# ML estimates for known or invented materials (not calculations)

When a-Hf0.62Ta0.23Si0.15Ox is calculated with ML-r2SCAN with HSE06's shift (remark: a learned potential made the glass; this method failed a lab check), the estimated Tauc gap energy ET is 5.07 eV.

When a-MgHfOx (Mg:Hf = 91:9) is calculated with ML-r2SCAN with HSE06's shift (remark: a learned potential made the glass; this method failed a lab check), the estimated Tauc gap energy ET is 4.61 eV.

When a-Zr0.68P0.21Sr0.11Ox is calculated with ML-r2SCAN with HSE06's shift (remark: a learned potential made the glass; this method failed a lab check), the estimated Tauc gap energy ET is 5.33 eV.

We ran ML-r2SCAN with HSE06's shift on a-Hf–As–Te (6 at.% Hf, 24 at.% As and 70 at.% Te) (remark: a learned potential made the glass; this method failed a lab check) and found that its estimated Tauc gap energy ET is 0.70 eV.

We ran ML-r2SCAN with HSE06's shift on a-Ta0.57Ge0.26Nb0.17Ox (remark: a learned potential made the glass; this method failed a lab check) and found that its estimated Tauc gap energy ET is 4.59 eV.

We ran ML-r2SCAN with HSE06's shift on amorphous Ni68As32 oxide (remark: a learned potential made the glass; this method failed a lab check) and found that its estimated Tauc gap energy ET is 3.97 eV.

When a-Al0.68Zr0.17Hf0.12Si0.03Ox is calculated with ML-r2SCAN with HSE06's shift (remark: a learned potential made the glass; this method failed a lab check), the estimated Tauc gap energy ET is 5.62 eV.

When amorphous Ti81Ba13Al6 oxynitride with 17% N is calculated with ML-r2SCAN with HSE06's shift (remark: a learned potential made the glass; this method failed a lab check), the estimated Tauc gap energy ET is 3.53 eV.

When a-Hf0.54Ti0.16Al0.15Sr0.15Ox is calculated with ML-r2SCAN with HSE06's shift (remark: a learned potential made the glass; this method failed a lab check), the estimated Tauc gap energy ET is 4.49 eV.

We ran ML-r2SCAN with HSE06's shift on amorphous Ta74Zn14Ba12 oxide (remark: a learned potential made the glass; this method failed a lab check) and found that its estimated Tauc gap energy ET is 4.73 eV.

When amorphous Sb23Se64S13 is calculated with ML-r2SCAN with HSE06's shift (remark: a learned potential made the glass; this method failed a lab check), the estimated Tauc gap energy ET is 1.27 eV.

When a-Si0.61Hf0.25P0.14Ox is calculated with ML-r2SCAN with HSE06's shift (remark: a learned potential made the glass; this method failed a lab check), the estimated Tauc gap energy ET is 6.45 eV.

We ran ML-r2SCAN with HSE06's shift on a-Ge–Si–Sb–Te (24 at.% Ge, 24 at.% Si, 11 at.% Sb and 41 at.% Te) (remark: a learned potential made the glass; this method failed a lab check) and found that its estimated Tauc gap energy ET is 0.62 eV.

We ran ML-r2SCAN with HSE06's shift on a-Ta0.58P0.36Al0.06Ox (remark: a learned potential made the glass; this method failed a lab check) and found that its estimated Tauc gap energy ET is 4.82 eV.

When a-Ga–Sb–Te–Se (12 at.% Ga, 23 at.% Sb, 11 at.% Te and 54 at.% Se) is calculated with ML-r2SCAN with HSE06's shift (remark: a learned potential made the glass; this method failed a lab check), the estimated Tauc gap energy ET is 1.22 eV.

When amorphous Hf39Ta32Al29 oxide is calculated with ML-r2SCAN with HSE06's shift (remark: a learned potential made the glass; this method failed a lab check), the estimated Tauc gap energy ET is 4.96 eV.

We ran ML-r2SCAN with HSE06's shift on a-Zr0.65Na0.35Ox (remark: a learned potential made the glass; this method failed a lab check) and found that its estimated Tauc gap energy ET is 5.26 eV.

We ran ML-r2SCAN with HSE06's shift on amorphous Sb48As16Te22Se14 (remark: a learned potential made the glass; this method failed a lab check) and found that its estimated Tauc gap energy ET is 0.45 eV.

When a-In–Ga–Te (19 at.% In, 17 at.% Ga and 64 at.% Te) is calculated with ML-r2SCAN with HSE06's shift (remark: a learned potential made the glass; this method failed a lab check), the estimated Tauc gap energy ET is 0.86 eV.

We ran ML-r2SCAN with HSE06's shift on a-As–Te–S (10 at.% As, 11 at.% Te and 79 at.% S) (remark: a learned potential made the glass; this method failed a lab check) and found that its estimated Tauc gap energy ET is 1.63 eV.

When a-Mg–Te–Se (6 at.% Mg, 88 at.% Te and 6 at.% Se) is calculated with ML-r2SCAN with HSE06's shift (remark: a learned potential made the glass; this method failed a lab check), the estimated Tauc gap energy ET is 0.55 eV.

When amorphous Ta59Te41 oxide is calculated with ML-r2SCAN with HSE06's shift (remark: a learned potential made the glass; this method failed a lab check), the estimated Tauc gap energy ET is 4.04 eV.

We ran ML-r2SCAN with HSE06's shift on a-Ti0.61La0.25B0.14Ox (remark: a learned potential made the glass; this method failed a lab check) and found that its estimated Tauc gap energy ET is 4.25 eV.

We ran ML-r2SCAN with HSE06's shift on a-Hf0.44Al0.39Zr0.17Ox (remark: a learned potential made the glass; this method failed a lab check) and found that its estimated Tauc gap energy ET is 5.49 eV.

When a-Al-B-Ca-O-N (cation ratio Al:B:Ca = 84:10:6, N/(N+O) = 0.71) is calculated with ML-r2SCAN with HSE06's shift (remark: a learned potential made the glass; this method failed a lab check), the estimated Tauc gap energy ET is 4.09 eV.

We ran ML-r2SCAN with HSE06's shift on amorphous Sb25Te31Se44 (remark: a learned potential made the glass; this method failed a lab check) and found that its estimated Tauc gap energy ET is 0.83 eV.

We ran ML-r2SCAN with HSE06's shift on a-Ge–Te–Se (31 at.% Ge, 54 at.% Te and 15 at.% Se) (remark: a learned potential made the glass; this method failed a lab check) and found that its estimated Tauc gap energy ET is 0.65 eV.

We ran ML-r2SCAN with HSE06's shift on a-Zr0.45Nb0.35Ge0.2Ox (remark: a learned potential made the glass; this method failed a lab check) and found that its estimated Tauc gap energy ET is 4.45 eV.

We ran ML-r2SCAN with HSE06's shift on amorphous La83Y17 oxide (remark: a learned potential made the glass; this method failed a lab check) and found that its estimated Tauc gap energy ET is 4.91 eV.

We ran ML-r2SCAN with HSE06's shift on a-Si0.65P0.18Al0.17Ox (remark: a learned potential made the glass; this method failed a lab check) and found that its estimated Tauc gap energy ET is 7.40 eV.

We ran ML-r2SCAN with HSE06's shift on a-As–Sb–Te (43 at.% As, 17 at.% Sb and 40 at.% Te) (remark: a learned potential made the glass; this method failed a lab check) and found that its estimated Tauc gap energy ET is 0.60 eV.

When amorphous Nb47La39Hf14 oxide is calculated with ML-r2SCAN with HSE06's shift (remark: a learned potential made the glass; this method failed a lab check), the estimated Tauc gap energy ET is 4.56 eV.